TiHKN₂ (space group P2₁2₁2₁, no. 19), (011) surface, from the bulk band edges; ML-hybrid DFT (HSE06); ionisation energy 3.62 eV
DyZnSbO (space group C2), (110) surface, from the bulk band edges; ML-hybrid DFT (HSE06) (remark: 4f levels left out); ionisation energy 3.93 eV
strontium chlorite (space group Ccce, no. 68), (100) surface, from the bulk band edges; ML-hybrid DFT (HSE06); ionisation energy 7.31 eV
BeLi₂Cl₄ (space group I4̄, no. 82), (103) surface, from the bulk band edges; ML-hybrid DFT (HSE06); ionisation energy 9.04 eV
Rb₂PbTe₂I₈ (space group R3̄m, no. 166), (011̄2) surface, from the bulk band edges; ML-hybrid DFT (HSE06); ionisation energy 6.20 eV
dirubidium chromate (space group Cmcm, no. 63), (021) surface, from the bulk band edges; ML-hybrid DFT (HSE06); ionisation energy 6.73 eV
Fe₂Mn₃P₆Cl₂O₂₄ (space group Cc, no. 9), (201̄) surface, from the bulk band edges; ML-hybrid DFT (HSE06); ionisation energy 8.84 eV
Al₃Sr₃Ge₂AsO₁₄ (space group P321, no. 150), (213̄1) surface, from the bulk band edges; ML-DFT (r2SCAN); ionisation energy 7.11 eV
Ca7Ni12TiO32 (space group Cm), (110) surface, from the bulk band edges; ML-hybrid DFT (HSE06); ionisation energy 6.11 eV
FeMnCa₂O₄ (space group P4̄2₁m, no. 113), (100) surface, from the bulk band edges; ML-r2SCAN+U; ionisation energy 3.69 eV
AlYPF₉ (space group Pc, no. 7), (210) surface, from the bulk band edges; ML-DFT (r2SCAN); ionisation energy 8.05 eV
BaMgPO₄F (space group P2₁2₁2₁, no. 19), (001) surface, from the bulk band edges; ML-hybrid DFT (HSE06); ionisation energy 7.03 eV